Estimates, from a fitted model

Columns: ML-estimated band gap [eV]; ML-estimated total thermal conductivity [W/(cm K)]; ML-estimated Debye characteristic temperature [K]
RbZn(BS2)3 3.51 0.0188 237
Sc2BaSiS6 2.45 0.0124 322
MnCaH9 2.84 0.0285 527
Cd3Sn2Na2S8 2.50 0.0128 205
PbK2Br4 3.32 0.0052 136
Cs2ZrCl4Br2 (space group Fm-3m) 4.07 0.0056 144
K2Pd2.76Fe0.24Se4 1.05 0.0118 154
Zn0.93Mn0.07O 3.32 0.134 416
Ag2In2Se6Sn 1.30 0.0061 169
Mg12Ag3P3Se8S10 2.76 0.0086 261
Co0.92Zn0.08I2O6 3.46 0.0153 240
EuRbBr3 2.96 0.0083 141
As0.11P0.89H8N4Cl 5.59 0.0168 326
Ga1.15Sb0.85Se0.15 0.69 0.071 264
MgCl1.8Br0.2 7.16 0.0260 272
VCuS2 0.73 0.0165 325